# Predictions of a model fitted to DFT for known or invented materials (not calculations)

ML-r2SCAN meta-GGA run on HfN contact to AlGaN2(0001) finished: interfacial energy σ = 0.10 J/m^2
ML-r²SCAN+rVV10 run on orthorhombic GdPoI [Pmmn] finished: effective mass of holes = 0.51 m₀
ML-r²SCAN+rVV10 run on CaF2(111) [Fm-3m] on top of SrCO3(001) [Pnma], coincidence cell 4 (remark: this method failed a lab check) finished: interface separation energy = 0.50 J/m^2
ML-r2SCAN meta-GGA run on Hf2Rh5GaZn2 [P4/mbm] finished: unscreened plasma frequency = 2.81 eV
ML-r2SCAN meta-GGA run on monoclinic Co2Rh4Pt3 [P2/c] finished: unscreened plasma frequency = 4.56 eV
ML-HSE06 hybrid DFT run on KSr2CuP2 [P2/c] finished: estimated bandgap = 1.63 eV
ML-r2SCAN meta-GGA run on orthorhombic K2LiF5 [Imm2] finished: effective mass of holes = 7.5 m₀
ML-r²SCAN+rVV10 run on orthorhombic CuAsSe2 [Pca2_1] finished: effective mass of holes = 0.84 m₀
ML-r²SCAN+rVV10 run on triclinic RhSb11Se12Br12 [P1], (100) surface finished: surface energy = 0.20 J/m^2
ML-r²SCAN+rVV10 with HSE06 band edges run on Cmcm CaPtO3(010) on Immm Li2PdO2(011) finished: valence band lineup (CaPtO3 measured from Li2PdO2) = -0.06 eV
ML-r²SCAN+rVV10 with HSE06 band edges run on Rh(111) coating on CeO2(110) (fluorite structure) finished: n-SBH = 1.01 eV
ML-r²SCAN+rVV10 run on Hf2S(0001) [P6_3/mmc] on top of In2O3(110) [Ia-3] (remark: this method failed a lab check) finished: interface separation energy = 4.50 J/m^2
ML-r²SCAN+rVV10 run on orthorhombic Sc9Al4Sb3As2O30 [Cmm2], neutral O vacancy, μ_O at the O-rich limit finished: defect formation energy = 3.17 eV
ML-r2SCAN meta-GGA run on monoclinic Rb2Sc2US6 [C2/m], (310) surface finished: surface energy = 0.40 J/m^2
ML-r²SCAN+rVV10 run on Ti2InN(0001) [P6_3/mmc] on top of CdZnTe2(001) [P-4m2] [zincblende (100)] (remark: this method failed a lab check) finished: interface separation energy = 2.19 J/m^2
ML-r2SCAN meta-GGA run on monoclinic ZrV2Cu2Ge [C2] finished: ΔH_f = -0.26 eV atom⁻¹
ML-r2SCAN meta-GGA run on CdP2O6 [C2/c] finished: G = 25.9 GPa
ML-r2SCAN meta-GGA run on crystalline VN on top of amorphous Al2O3, with 7 O/nm² at the interface (remark: a learned potential made the glass) finished: unrelaxed work of separation = 2.91 J/m^2
ML-r2SCAN meta-GGA run on tetragonal Au3Al [P4/mmm] finished: room-temperature resistivity = 9.1 uOhm cm
ML-HSE06+SOC run on In0.25Ga0.75As–In0.25Al0.75As0.875P0.125 heterointerface (substrate: Al0.25Ga0.75P(001)) (remark: this method failed a lab check) finished: conduction band lineup (In0.25Al0.75As0.875P0.125 measured from In0.25Ga0.75As) = -0.11 eV
ML-r2SCAN meta-GGA run on amorphous In2O3-Ga2O3-Ta2O5 (27 mol% Ga2O3 and 12 mol% Ta2O5, balance In2O3) (remark: a learned potential made the glass) finished: static dielectric constant ε_0 = 15.9
ML-r²SCAN+rVV10 run on rhombohedral GdBO3 (gadolinium borate) [R-3c], (01-12) surface finished: surface energy = 1.09 J/m^2
ML-r2SCAN meta-GGA run on cubic Ti12Sb2C3N3 [F-43m] finished: unscreened plasma frequency = 1.79 eV
ML-r²SCAN on a learned potential's paths run on cubic W4Ni2N [Fd-3m], vacancy-mediated N self-diffusion, path: the easiest finished: migration barrier = 3.13 eV
an ML model of a dielectric-dependent hybrid+SOC run on K0.5Ag0.5TaO3–NaTa0.5Sb0.5O3 heterointerface (substrate: YLuO3(001)) (remark: this method failed a lab check) finished: valence band lineup (K0.5Ag0.5TaO3 measured from NaTa0.5Sb0.5O3) = 0.57 eV
ML-r²SCAN+rVV10 run on monoclinic Sb2P5S11 [C2] finished: effective mass of holes = 2.40 m₀
ML-r²SCAN+U run on tetragonal CrTiNbO6 [P4_2nm], temperature: 300 K finished: lattice thermal conductivity κ_l in the absence of isotopic disorder = 7.4 W m⁻¹ K⁻¹
ML-r2SCAN meta-GGA run on amorphous Al0.52La0.45Ta0.03O1.06N0.32 (remark: a learned potential made the glass) finished: estimated gap with tail states = 2.98 eV
ML-HSE06+SOC run on Al0.9375Ga0.0625Sb–GaAs0.125Sb0.875 heterointerface (substrate: AlP0.0625Sb0.9375(001)) (remark: this method failed a lab check) finished: conduction band lineup (GaAs0.125Sb0.875 measured from Al0.9375Ga0.0625Sb) = -0.64 eV
ML-r²SCAN+rVV10 run on monoclinic In(SO3)3·5H2O [C2/c] finished: effective mass of holes = 17.2 m₀
ML-r²SCAN+rVV10 run on orthorhombic NaClO4 (sodium perchlorate) [Cmcm], (011) surface finished: surface energy = 0.27 J/m^2
ML-HSE06 hybrid DFT run on monoclinic YP5O14 (yttrium pentaphosphate) [C2/c], S atom occupying an O lattice site (remark: further charges may be stable) finished: (1+/0) thermodynamic transition level above the valence band edge = 1.62 eV